Task: estimate the ML-r2SCAN result for HfP$_2$ [Pnma].
Answer: spectral reflectance R(λ) at 550 nm 47.4 %

Task: estimate the ML-r2SCAN result for Sr$_2$Cu$_4$Sb$_3$P [P$\bar{4}$m2].
Answer: spectral reflectance R(λ) at 550 nm 34.7 %

Task: estimate the ML-r2SCAN result for TaNb$_8$ [I4/mmm].
Answer: spectral reflectance R(λ) at 550 nm 52.7 %

Q: What does ML-r²SCAN+rVV10 give for Sr$_2$CoN [P4/mmm]?
A: The spectral reflectance R(λ) at 550 nm is 38.9 %.

Q: What does ML-r2SCAN give for BaAu$_2$ZnGa [I$\bar{4}$m2]?
A: The spectral reflectance R(λ) at 550 nm is 66.0 %.

Q: What does ML-r2SCAN give for CaAgSi$_2$ [Cmcm]?
A: The spectral reflectance R(λ) at 550 nm is 41.5 %.

Task: estimate the ML-r²SCAN+rVV10 result for La$_4$Hf$_8$Te$_9$P$_3$ [P4$_2$/mmc].
Answer: spectral reflectance R(λ) at 550 nm 36.0 %

Q: What does ML-r2SCAN give for Sr$_2$Pt$_3$ [R$\bar{3}$m]?
A: The spectral reflectance R(λ) at 550 nm is 45.9 %.